These calculated values have been blurred a little, so none is exact

The nearest-neighbour configuration of a single Ge atom replacing Ga and the C_O substitutional defect in β-Ga2O3 was studied in approximate HSE06 (remark: C_O–Ge_Ga(+5) may not be converged; the host may rearrange around C_O–Ge_Ga(+5)), where its transition level above valence band (+5/+1) equals 2.01 eV.